Values estimated by a neural network for possibly hypothetical materials.

[ML-r2SCAN+rVV10] P3̄m1 MgBe₂N₂(0001) on 4H SiC(101̄0) (remark: this method failed a lab check): work of separation (WoS) = 1.6 J/m^2
[ML-r2SCAN+rVV10] P6₃/mmc V₂GaC(0001) on P3̄m1 SrMg₂As₂(0001) (remark: this method failed a lab check): work of separation (WoS) = 2.0 J/m^2
[ML-r2SCAN] SrLaAgHgO₄ (P2/m): electron effective mass = 1.0 m_e
[ML-G0W0 with spin-orbit coupling] Be₄SiP₄ (P4̄2m): predicted Eg = 1.2 eV